Machine-learning estimates for real and hypothetical materials (not simulated directly)

BiScS3 (space group R3c) was studied in ML-r2SCAN, where its hydrostatic bulk modulus equals 65 GPa.
Within ML-r2SCAN, Li9Sc3Al5Ag3 (space group Cmcm) is found to have a hydrostatic bulk modulus of 51 GPa.